Estimates for ideal, clean interfaces

| formula | method | remark | W<sub>sep</sub> [J m-2] |
|---|---|---|---|
| cubic CuS<sub>2</sub>(100)/rhombohedral CaSnO<sub>3</sub>(01-12) interface | ML-r2SCAN+rVV10 | this method failed a lab check: work of separation | 0.71 |
| P-3m1 HfS2(0001) on P-3m1 Ac2O3(0001) | ML-r2SCAN+rVV10 | - | 1.02 |
| tetragonal Cu<sub>2</sub>ZnGeSe<sub>4</sub>(101)/cubic CsCl(110) interface | ML-r2SCAN+rVV10 | - | 0.27 |
| tetragonal Ta<sub>4</sub>N<sub>5</sub>(001)/cubic BAs(100) interface | ML-r2SCAN+rVV10 | this method failed a lab check: work of separation | 2.47 |
| Im-3m W(111) on Fm-3m YB12(100) | ML-r2SCAN+rVV10 | - | 5.22 |
| Pm-3m Pd3Sn(100) on P-3m1 TiS2(0001) | ML-r2SCAN+rVV10 | this method failed a lab check: work of separation | 1.73 |
| tetragonal MnPt(110)/hexagonal Ta<sub>2</sub>AlC(0001) interface | ML-r2SCAN+rVV10 | - | 4.71 |
| tetragonal Ni<sub>3</sub>P(110)/cubic CuI(110) interface | ML-r2SCAN+rVV10 | this method failed a lab check: work of separation | 1.01 |
| R-3m PdCoO2(0001) on Pm-3m ThTe(110) | ML-r2SCAN+rVV10 | - | 4.89 |
| cubic IrAs<sub>3</sub>(100)/cubic CsAu(100) interface | ML-r2SCAN+rVV10 | - | 1.18 |
| tetragonal Zr<sub>2</sub>Ni(101)/hexagonal Zr<sub>2</sub>N<sub>2</sub>S(0001) interface | ML-r2SCAN+rVV10 | this method failed a lab check: work of separation | 2.92 |
| hexagonal VP(10-10)/monoclinic In<sub>2</sub>Si<sub>2</sub>O<sub>7</sub>(110) interface | ML-r2SCAN+rVV10 | this method failed a lab check: work of separation | 1.04 |
| orthorhombic Ti<sub>6</sub>Ge<sub>5</sub>(110)/hexagonal TaSi<sub>2</sub>(10-11) interface | ML-r2SCAN+rVV10 | - | 3.36 |
| R-3c InF3(11-20) on F-43m AlSb(110) | ML-r2SCAN+rVV10 | - | 1.22 |
| PbO(001) (litharge structure)/Pd(111) interface | ML-r2SCAN+rVV10 | this method failed a lab check: a work of adhesion's change between two substrates | 1.32 |
| cubic PbS(110)/orthorhombic LaYO<sub>3</sub>(001) interface | ML-r2SCAN+rVV10 | - | 1.13 |
| I4/mcm Zr2Ni(101) on I4/mmm Sm2O2Te(101) | ML-r2SCAN+rVV10 | this method failed a lab check: work of separation | 2 |
| orthorhombic PdGe(011)/rhombohedral RbDyO<sub>2</sub>(0001) interface | ML-r2SCAN+rVV10 | this method failed a lab check: work of separation | 0.52 |
| orthorhombic Ag<sub>2</sub>SeO<sub>4</sub>(001)/trigonal MgBr<sub>2</sub>(0001) interface | ML-r2SCAN+rVV10 | - | 0.25 |
| P-3m1 Nd2O3(0001) on R-3m NiCl2(0001) | ML-r2SCAN+rVV10 | - | 0.33 |
| BaWO<sub>4</sub>(101) (scheelite structure)/Ir(001) interface | ML-r2SCAN+rVV10 | this method failed a lab check: a work of adhesion's change between two substrates | 0.81 |
| Pm-3m CuAu3(100) on R-3m RbTbSe2(10-11) | ML-r2SCAN+rVV10 | this method failed a lab check: work of separation | 0.85 |
| F-43m SiC(110) on Fm-3m NiO(100) | ML-r2SCAN+rVV10 | - | 2.32 |
| rhombohedral RbTbSe<sub>2</sub>(10-14)/trigonal SrMg<sub>2</sub>Sb<sub>2</sub>(0001) interface | ML-r2SCAN+rVV10 | - | 0.65 |